Surrogate-model predictions

Crystal, Space group, System, Functional, Result
3C-SiC, -, Mg_C-Fe_i complex, ML-HSE06, Fermi-level-dependent binding energy at the valence band's top 0.69 eV
zinc-blende BAs, -, "extra, interstitial Cl atom beside Ga at a B site", ML-predicted HSE06, pair binding energy at total charge -1 0.29 eV
CuAu-I ordered InGaAs2, -, "Al on In's site next to interstitial Co, an ordered alloy", estimated HSE06, binding energy (positive if they attract) (Al_In(0) + Co_i(+2) → Al_In–Co_i(+2)) 0.04 eV
alpha-quartz SiO2, P3221, Mg on Si's site next to interstitial Si, ML-HSE06, binding energy (positive if they attract) (between neutral defects) 8.43 eV
diamond, -, N substituting for C next to a Na_i interstitial, ML-predicted HSE06, energy gain upon N_C(0) + Na_i(+1) → N_C–Na_i(+1) 0.83 eV
InGaZnO4, P2/m, "phosphorus on the gallium site paired with a W_Zn substitution, an ordered alloy", ML-estimated HSE06, binding energy evaluated at the conduction band's bottom 0.32 eV
monoclinic ZrO2, P21/c, Li at an interstitial site in the first coordination shell of the Cl_O substitutional defect, ML-HSE06, binding energy of the pair in charge state +2 -0.02 eV
zinc-blende InP, F-43m, single B atom replacing In in the first coordination shell of Hf occupying one In site, ML-estimated HSE06, charge-conserving binding energy for B_In(0) + Hf_In(+1) → B_In–Hf_In(+1) -0.01 eV
beta-Si3N4, P63/m, Ca_Si-Ge_Si complex, surrogate HSE06, binding energy (positive if they attract) (Ca_Si(+1) + Ge_Si(0) → Ca_Si–Ge_Si(+1)) 0.21 eV
silicon, -, Zn_Si-N_i complex, surrogate HSE06, binding energy for Zn_Si(-1) + N_i(0) → Zn_Si–N_i(-1) 1.57 eV
polar orthorhombic HfO2, -, nearest-neighbour configuration of one Be atom in place of a host Hf atom and one Zr atom in place of a host Hf atom, ML-HSE06, binding energy of the pair in charge state +2 0.27 eV
cubic Y2O3, Ia-3, "Si on Y's site next to interstitial vanadium (V, which isn't a vacancy)", ML-DFT-HSE06, "pair binding energy ((Si_Y–vanadium_i)⁻ formed from Si_Y⁻ + vanadium_i⁰, > 0 is attractive) 2.01 eV"